Surrogate-model predictions:

Calculations on CdLi6Te4 (space group P4_2/nmc, No. 137) with ML-r2SCAN, over all directions yield an electron effective mass of 0.33 electron masses.
With ML-r2SCAN with HSE06's shift, we obtain for amorphous silicon aluminum oxynitride (Al/(Si+Al) = 0.31, N/(N+O) = 0.43) (remark: a learned potential made the glass; this method failed a lab check) a predicted Tauc gap of 5.30 eV.